Estimates only: a machine-learned model predicted what each named method would give, and no value below is a calculation or measurement. Some random noise has been added.

Using ML-r²SCAN, we find that the relaxed separation energy per unit area for Ag(001)/Ta-ended Ta2AlC(0001) (211 MAX type) with H at 1.27 monolayer coverage between film and substrate (remark: not checked against measurements) is 1.2 J m-2.
As for Hf on N's site next to Ni on Si's site in Si2N2O (Cmc21), the binding energy (positive if they attract) (between neutral defects) with ML-HSE comes out at 5.7 eV.
The value we adopt for the ML-HSE E$_{bind}$ (neutral pair from neutral constituents, energy cost of separating the pair) of the $\mathrm{Na_{Si}}$–$\mathrm{Co_{i}}$ complex in zinc-blende SiC is 3.0 eV.
For the stepwise interstitial binding energy for a single Al interstitial attached to the vacancy-centred Sb3V cluster in Si-I (remark: all defects neutral), the ML-HSE value is 3.69 eV.
The pairing energy for neutral pair from neutral constituents (positive if bound) obtained with ML-HSE for a vacancy of Zn next to Sr on Zn's site in ZnTe (F-43m) is 0.6 eV.
According to ML-r²SCAN, the best-site segregation energy for the Ni3Ge (Cu3Au type)/Ge(110) interface with the P-on-Ge substitution (remark: an idealized interface) equals -1.1 eV.
